amorphous Ga23Se35Te42 by an ML model of a learned potential → volumetric mass density 5.1 g cm⁻³